Machine-learning estimates, not calculations

## SrAgP (10-10)/PbS (100)
surrogate r²SCAN+rVV10 results
ideal work of separation: 0.92 J/m^2

## Ta$_5$Si$_3$ (211)/NiGe (001)
surrogate r²SCAN+rVV10 results
ideal work of separation: 3.46 J/m^2

## Hf$_3$Si$_2$ (110)/Pt$_2$Si (101)
surrogate r²SCAN+rVV10 results
ideal work of separation: 4.24 J/m^2

## R-3 MgTiO3(0001) on P3121 AlPO4(0001)
surrogate r²SCAN+rVV10 results
ideal work of separation: 2.67 J/m^2

## YGe (001)/ZrMo$_2$ (110)
surrogate r²SCAN+rVV10 results
ideal work of separation: 2.87 J/m^2

## R-3m Bi2Se3(0001) on I41/amd YVO4(100)
surrogate r²SCAN+rVV10 results
ideal work of separation: 0.29 J/m^2

## Pm-3m RuAl(111) on P4/mmm CoPt(101)
surrogate r²SCAN+rVV10 results
ideal work of separation: 3.83 J/m^2

## In (101) on top of LiYF$_4$ (112)
surrogate r²SCAN+rVV10 results
remark: this method failed a lab check: a work of adhesion's change between two substrates
ideal work of separation: 0.27 J/m^2

## Ge$_2$As$_2$Te$_5$ (0001)/Zn$_2$SnO$_4$ (010) [spinel (110)]
surrogate r²SCAN+rVV10 results
ideal work of separation: 0.51 J/m^2

## BeAl$_2$O$_4$ (100)/TiO$_2$ (101) [P4$_2$/mnm]
surrogate r²SCAN+rVV10 results
ideal work of separation: 2.05 J/m^2

## HfIr$_3$ (110)/CuS$_2$ (100)
surrogate r²SCAN+rVV10 results
ideal work of separation: 3.2 J/m^2

## Cu (110)/YInO$_3$ (10-10)
surrogate r²SCAN+rVV10 results
remark: this method failed a lab check: work of separation
ideal work of separation: 1.49 J/m^2

## P213 CoSi(110) on P42/mnm MnO2(110)
surrogate r²SCAN+rVV10 results
remark: this method failed a lab check: work of separation
ideal work of separation: 2.06 J/m^2

## P63/m Nb3Se4(10-10) on Pna21 MgGeN2(100)
surrogate r²SCAN+rVV10 results
remark: this method failed a lab check: work of separation
ideal work of separation: 1.84 J/m^2

## P4/mmm TaRu(110) on Pmc21 InGaN2(010) [wurtzite (10-10)]
surrogate r²SCAN+rVV10 results
remark: this method failed a lab check: work of separation
ideal work of separation: 3.47 J/m^2

## TaP (103)/LaNi$_2$ (100)
surrogate r²SCAN+rVV10 results
ideal work of separation: 3.03 J/m^2

## LaPb$_3$ (110)/SrHfO$_3$ (001)
surrogate r²SCAN+rVV10 results
remark: this method failed a lab check: work of separation
ideal work of separation: 1.09 J/m^2

## Nb$_3$Au (100)/YGe (001)
surrogate r²SCAN+rVV10 results
ideal work of separation: 2.97 J/m^2

## MgAu (111)/Ge (111)
surrogate r²SCAN+rVV10 results
remark: this method failed a lab check: work of separation
ideal work of separation: 1.73 J/m^2

## P-62m TaN(10-10) on Cmcm HfSi2(010)
surrogate r²SCAN+rVV10 results
ideal work of separation: 3.68 J/m^2

## YPt$_2$ (110)/Si (110)
surrogate r²SCAN+rVV10 results
remark: this method failed a lab check: work of separation
ideal work of separation: 3.44 J/m^2

## Ca (111) on top of Nb$_2$C (01−11)
surrogate r²SCAN+rVV10 results
remark: this method has passed no lab check, and failed one on pairs that react
ideal work of separation: 2.07 J/m^2

## Cs (111)/MoC (10-11)
surrogate r²SCAN+rVV10 results
ideal work of separation: 0.68 J/m^2

## Ca$_3$SnO (110)/MgWO$_4$ (010)
surrogate r²SCAN+rVV10 results
ideal work of separation: 0.81 J/m^2

## P4/nmm CaHBr(001) on Cmc21 Y3GaO6(110)
surrogate r²SCAN+rVV10 results
ideal work of separation: 0.29 J/m^2

## Ba$_2$CaWO$_6$ (101)/CrCl$_3$ (0001)
surrogate r²SCAN+rVV10 results
ideal work of separation: 0.38 J/m^2

## TiAl (101)/HfS$_2$ (0001)
surrogate r²SCAN+rVV10 results
remark: this method failed a lab check: work of separation
ideal work of separation: 1.15 J/m^2

## F-43m AlAs(100) on R-3 La4Ti3O12(10-14)
surrogate r²SCAN+rVV10 results
ideal work of separation: 2.06 J/m^2

## YB$_6$ (110)/KBr (110)
surrogate r²SCAN+rVV10 results
remark: this method failed a lab check: work of separation
ideal work of separation: 0.58 J/m^2

## HfSi (210)/RbCl (100)
surrogate r²SCAN+rVV10 results
remark: this method failed a lab check: work of separation
ideal work of separation: 0.38 J/m^2

## ZnCr$_2$O$_4$ (100)/CoAl$_2$O$_4$ (100)
surrogate r²SCAN+rVV10 results
ideal work of separation: 6.01 J/m^2

## MnIr (110)/ErNiSb (110)
surrogate r²SCAN+rVV10 results
remark: this method failed a lab check: work of separation
ideal work of separation: 3.16 J/m^2